Q: What does ML-r2SCAN give for a-Si0.88Mg0.12O1.88 (remark: a learned potential made the glass)?
A: The low-frequency dielectric constant is 4.40.

Q: What does ML-r2SCAN give for a-Ge44Se25Si22Te9 (remark: a learned potential made the glass)?
A: The low-frequency dielectric constant is 17.1.

Task: estimate the ML-r2SCAN result for amorphous La42Hf21Lu18Bi19 oxide (remark: a learned potential made the glass).
Answer: low-frequency dielectric constant 22.2

Q: What does ML-r2SCAN give for amorphous As34Mg16S24Se26 (remark: a learned potential made the glass)?
A: The low-frequency dielectric constant is 11.1.